Formula	Symmetry	Method	Result
Pa2SnW2N5	P2/m, #10	ML-r²SCAN	predicted band gap 0.00 eV
F-43m ZnSe(110) on Pm-3m LaAlO3(100), fit 2	-	ML-r2SCAN+rVV10 with HSE06 band edges	valence offset (film less substrate) 2.03 eV